Surrogate-model predictions

ML-HSE06 gives Ru on interstitial sites in charge state +4 in 4H-SiC a diffusion barrier of 3.17 eV.
ML-predicted HSE06 predicts that a H_i interstitial beside barium on the zirconium site in monoclinic ZrO2 (remark: shallow levels aren't counted) has a +2/+1 charge-state transition energy above the VBM of 0.52 eV.
ML-predicted HSE06 predicts that the O monovacancy in the first coordination shell of an extra N atom between lattice sites in monoclinic HfO2 (remark: shallow levels aren't counted) has a transition level below conduction band (+4/+3) of 4.4 eV.
surrogate HSE06 gives the Ge_Al-F_i pair in α-Al2O3 (remark: shallow levels aren't counted) a (0/-2) level measured from the valence band maximum of 5.85 eV.
estimated HSE06 gives interstitial Fe next to interstitial Fe in diamond cubic Si [Fd-3m] a binding energy of the pair in charge state +2 of 0 eV.